Rough figures, taken from calculations and perturbed at random

formula	space group	case	theory	remark	result
wurtzite GaN	-	calcium in place of one gallium atom paired with substitutional manganese on the gallium sublattice	approximate HSE06	-	thermodynamic charge transition level (0/-1) from the valence band 1.33 eV
monoclinic HfO2	-	complex of S in place of one O atom and S on the O site	approximate HSE06	the host may rearrange around S_O–S_O(+8); S_O–S_O(+8) may not be converged; a level of S_O–S_O may be missing	energy released by the reaction S_O(+4) + S_O(+4) → S_O–S_O(+8) -1.34 eV
Al2O3	C2/m	In_int in charge state +3, θ-phase	approximate r2SCAN	The r2SCAN search in the smaller supercell gave a path whose top lies 0.5 eV above this path's highest saddle in that same cell; In r2SCAN a form with the displaced host atom further from the guest, or the host further rearranged, lies up to 0.5 eV below the lowest compact form; The r2SCAN search in 100 sites also met a path whose top is at only about 0.8 eV	migration enthalpy (along [0 1 0]) 0.85 eV
β-Ga2O3	-	one Sn atom in place of a host Ga atom adjacent to an interstitial O atom	approximate HSE06	-	pair binding energy for a Fermi level at the host's own trapped hole's level 0.02 eV